Surrogate-model predictions

Calculations on P3121 BeF2(10-10) with a Fm-3m HfB12(111) overlayer with ML-r2SCAN+rVV10 (remark: this method failed a lab check: work of separation) yield a separation work of 1.23 J m-2.

Calculations on Pm-3m YPt3(111) on I41/amd Sn(100) with ML-r2SCAN+rVV10 yield a separation work of 2.37 J m-2.

Calculations on Ir(001) on Al-ended Ti3AlC2(0001) (312 MAX structure) with ML-r2SCAN+rVV10 (remark: this method has passed no lab check, and failed one on pairs that react) yield an ideal work of separation (W_sep) of 5.71 J m-2.

With ML-r2SCAN+rVV10, we obtain for P42/nmc ZrO2(101) on Fm-3m SrF2(111) a separation work of 0.91 J m-2.

Calculations on P21 HfZrO4(001) [ferroelectric hafnia (100)] with a Fm-3m Co(111) overlayer with ML-r2SCAN+rVV10 (remark: this method failed a lab check: work of separation) yield a separation work of 1.52 J m-2.

With ML-r2SCAN+rVV10, we obtain for Fm-3m NaCl(100) with a R-3m RbNdS2(10-14) overlayer a separation work of 0.38 J m-2.

Calculations on P-31m SrSb2O6(11-20) with a R-3c LaAlO3(0001) overlayer with ML-r2SCAN+rVV10 yield a separation work of 2.18 J m-2.

With ML-r2SCAN+rVV10, we obtain for Fd-3m Mg2GeO4(111) with a P63/mmc V2AlC(0001) overlayer (remark: this method failed a lab check: work of separation) a separation work of 3.85 J m-2.

Calculations on Fdd2 Au2O3(100) on P63/mmc WSe2(0001) with ML-r2SCAN+rVV10 yield a separation work of 0.48 J m-2.

Calculations on P-3m1 CaMg2Bi2(0001) with a Fm-3m PaAs(100) overlayer with ML-r2SCAN+rVV10 (remark: this method failed a lab check: work of separation) yield a separation work of 1.08 J m-2.

With ML-r2SCAN+rVV10, we obtain for Pmmn TaNi3(001) on Cc Ga2Se3(010) (remark: this method failed a lab check: work of separation) a separation work of 1.86 J m-2.

With ML-r2SCAN+rVV10, we obtain for P63/mmc Pt2Si3(0001) with a Pnma NiSi(001) overlayer a separation work of 2.81 J m-2.

With ML-r2SCAN+rVV10, we obtain for P4132 Mo3Al2C(100) with a P4/mmm MnGa(001) overlayer a separation work of 3.97 J m-2.

With ML-r2SCAN+rVV10, we obtain for Pnma SrHfO3(010) with a P4/mmm TiAl(110) overlayer (remark: this method failed a lab check: work of separation) a separation work of 1.85 J m-2.

Calculations on I4/mcm W2B(211) on Fm-3m KH(100) with ML-r2SCAN+rVV10 (remark: this method failed a lab check: work of separation) yield a separation work of 1.23 J m-2.

Calculations on Fd-3m LaNi2(100) with a C2/m Ni3Sn4(100) overlayer with ML-r2SCAN+rVV10 yield a separation work of 2.73 J m-2.

Calculations on Pnma MoGe2(001) on Pm-3m VTc(110) with ML-r2SCAN+rVV10 yield a separation work of 4.12 J m-2.

Calculations on F-43m GaP(111)B with a R-3m Sb2Te3(0001) overlayer with ML-r2SCAN+rVV10 yield a separation work of 0.4 J m-2.

With ML-r2SCAN+rVV10, we obtain for Fd-3m Si(100) with a Fm-3m Cu(100) overlayer (remark: this method failed a lab check: work of separation) a separation work of 2.65 J m-2.

Calculations on F-43m InAs(110) on R-3m KTbS2(10-14) with ML-r2SCAN+rVV10 yield a separation work of 0.44 J m-2.

Calculations on Cmcm ScSi(010) on Pnma IrSi(010) with ML-r2SCAN+rVV10 yield a separation work of 2.89 J m-2.

With ML-r2SCAN+rVV10, we obtain for P-3m1 Ge2As2Te5(0001) with a R-3 Zn2SiO4(11-20) overlayer a separation work of 0.45 J m-2.

With ML-r2SCAN+rVV10, we obtain for Fm-3m Na2S(111) with a R-3m RbLuSe2(0001) overlayer a separation work of 0.53 J m-2.

Calculations on Pnnm CaBr2(010) with an I4/mcm Fe2B(001) overlayer with ML-r2SCAN+rVV10 (remark: this method failed a lab check: work of separation) yield a separation work of 0.67 J m-2.

Calculations on Im-3m Cr(100) on P63/mmc AgCoO2(0001) with ML-r2SCAN+rVV10 (remark: this method failed a lab check: work of separation) yield a separation work of 2.17 J m-2.

With ML-r2SCAN+rVV10, we obtain for I41/a CaMoO4(101) on I-42d AgAlS2(110) a separation work of 0.49 J m-2.

Calculations on Immm Ti3B4(001) with a Pm-3m MgAg(100) overlayer with ML-r2SCAN+rVV10 yield a separation work of 2.23 J m-2.

With ML-r2SCAN+rVV10, we obtain for P-31m CaSb2O6(11-20) on P21/m HfS3(001) a separation work of 0.28 J m-2.

Calculations on Fm-3m NdSb(100) on Pm-3n W(100) with ML-r2SCAN+rVV10 yield a separation work of 2.51 J m-2.

Calculations on P63/mmc ScTe(10-13) with a Fm-3m LaH2(111) overlayer with ML-r2SCAN+rVV10 yield a separation work of 1.32 J m-2.

With ML-r2SCAN+rVV10, we obtain for Fd-3m Y2Ti2O7(100) with a Fm-3m ZrN(100) overlayer (remark: this method failed a lab check: work of separation) a separation work of 1.59 J m-2.

Calculations on I4/mcm Mo5Si3(110) with a Pm-3m HfIr3(111) overlayer with ML-r2SCAN+rVV10 yield a separation work of 5.09 J m-2.